Estimated by a model fitted to DFT

formula	theory	work per unit area to separate the interface into two free surfaces [J/m2]
Cu<sub>3</sub>Sn (001) deposited on Ag (100)	ML-predicted r²SCAN+rVV10	1.76